Surrogate-model predictions

α-quartz SiO2, vacancy–Be defect pair (v(O)–Be(Si)) by ML-HSE06 hybrid DFT -> binding energy (positive if they attract) (Fermi level at the conduction band's bottom) 0.23 eV
monoclinic HfO2, interstitial vanadium complexed with interstitial Li by ML-estimated HSE06 hybrid DFT -> binding energy (positive if they attract) (Fermi level at the host's own trapped hole's level) -0.41 eV